Estimated by a model fitted to DFT

Formula & Case & Method & Remark & Result \\
\hline
quartz-type GeO2 & first-neighbour pair formed by N on the O sublattice and the Be-on-Ge substitution & ML-estimated HSE06 & shallow levels aren't counted & energy of the +1/0 transition below the conduction band bottom 3.15 eV \\
3C-SiC & Zn occupying one C site adjacent to B at a site normally held by C & surrogate HSE06 & - & neutral complex dissociation energy 1.21 eV \\